Learned estimates of DFT results for possibly hypothetical materials (not calculations).

Crystal  Space group  Case  Method  Result
NaIO3 (sodium iodate)  R3c  at T = 300 K  ML-DFT-r2SCAN  median heat-carrier speed 1.96 km s⁻¹
Ba2SrO2Br2  C2/m  at 300 K  ML-r2SCAN+rVV10  frequency at 50% cumulative lattice thermal conductivity 42.2 cm-1